# Properties predicted by machine learning for real and hypothetical materials

ML-r2SCAN meta-GGA gives hexagonal Ga2Al4O9 (P63cm) a r2SCAN-calculated ε_inf of 3.27.